ML estimates for possibly hypothetical materials (not calculations).

ML-DFT-r2SCAN run on Li2Y3CoC3 (space group P4_2/mmc) finished: real dielectric function ε1(633 nm) = 4.6
ML-DFT-r2SCAN run on Ca2La8Mg3Ga (space group P312) finished: real dielectric function ε1(633 nm) = -10.5
ML-DFT-r2SCAN run on ZnTiCuIn (space group P4mm) finished: real dielectric function ε1(633 nm) = 4.4
ML-DFT-r2SCAN run on Zr2Pd3As4 (space group Cmce) finished: real dielectric function ε1(633 nm) = 0.6
ML-DFT-r2SCAN run on Ti5Bi3PdS10 (space group C2/m) finished: real dielectric function ε1(633 nm) = 1.3
ML-DFT-r2SCAN run on Y2LaAuGa4 (space group Amm2) finished: real dielectric function ε1(633 nm) = 1.6
ML-DFT-r2SCAN run on Ca2GeGa4Al3 (space group P-4m2) finished: real dielectric function ε1(633 nm) = 4.7
ML-DFT-r2SCAN run on In3Re6Si4Au4 (space group Cm) finished: real dielectric function ε1(633 nm) = 10.5
ML-DFT-r2SCAN run on V3Mn2Ag (space group P4/mmm) finished: real dielectric function ε1(633 nm) = 2.7
ML-r²SCAN+rVV10 run on Y5FeBi2 (space group Pbam) finished: real dielectric function ε1(633 nm) = 4.5
ML-r²SCAN+rVV10 run on Sr6SbTe2Se3 (space group C2/m) finished: real dielectric function ε1(633 nm) = 4.4
ML-r²SCAN+rVV10 run on Cu4NiSn2Te8 (space group R-3) finished: real dielectric function ε1(633 nm) = 3.4